Estimated by a model fitted to DFT

| Compound | Functional | Remark | Work of separation [J/m²] |
|---|---|---|---|
| cubic Na2O(110) grown on cubic BaTe(100) | estimated r²SCAN+rVV10 | - | 0.48 |
| cubic NiSi2(110) grown on orthorhombic CaNb2O6(100) | estimated r²SCAN+rVV10 | this method failed a lab check: work of separation | 0.46 |
| cubic Mo(111) grown on cubic Li3Sb(111) | estimated r²SCAN+rVV10 | this method failed a lab check: work of separation | 1.98 |
| P63mc CdBr2(0001) on Pn-3m Ag2O(100) | estimated r²SCAN+rVV10 | - | 0.49 |
| cubic NdZn(110) grown on cubic TiRu(111) | estimated r²SCAN+rVV10 | - | 3.49 |
| P-4m2 InGaAs2(100) [zincblende (110)] on Pnma Sb2Se3(100) | estimated r²SCAN+rVV10 | - | 0.36 |
| I4/mcm Ta2B(211) on Fm-3m YSb(100) | estimated r²SCAN+rVV10 | - | 2.44 |
| hexagonal CaAgP(10-10) grown on cubic Cs2SnCl6(111) | estimated r²SCAN+rVV10 | - | 0.81 |